Estimates, from a fitted model

Columns: ML-estimated fundamental band gap [eV]; ML-estimated polycrystalline shear modulus [gigapascals]; ML-estimated enthalpy of formation ΔH_f [eV/atom]; ML-estimated bulk modulus [GPa]; ML-estimated Debye temperature [K]
Zn0.1Hg0.9Te = 0.15 15.0 -0.19 44.1 141
CaPdO3 = 1.43 77 -1.70 157 491
Cu$_{1.222}$In$_{5.147}$Al$_{0.04}$S$_{7.591}$ = 1.27 23.5 -0.67 62 254
MoS$_{1.37}$Se$_{0.63}$ = 1.79 38.8 -0.92 55 297
BaTe$_{0.25}$Pd$_{0.75}$Se$_3$ = 1.10 16.0 -1.04 37.5 189
Pr3In2Ga6Ge6N19 = 2.84 76 -0.60 153 474
Cd$_2$GaAgSe$_4$ = 1.44 16.7 -0.60 51 190
Dy$_{1.92}$Tb$_{0.08}$Ti$_2$O$_7$ = 3.61 101 -3.64 202 525